Within ML-DD-r²SCANH with spin-orbit coupling, radium magnesium oxide (RaMg3O4) in P-62c, #190 is found to have a predicted E_g of 5.58 eV. Within ML-HSE06, Th2SiH2S in P-6m2 is found to have a predicted E_g of 0.06 eV.